Surrogate-model predictions

diamond cubic Si, Pd occupying one Si site directly beside one N atom in an interstitial position
functional: ML-HSE06
neutral-state association energy: 1.4 eV

wurtzite ZnO, As on O's site next to Si on Zn's site
functional: ML-estimated HSE06
remark: shallow levels aren't counted
+2/+1 level relative to the VBM: 0.45 eV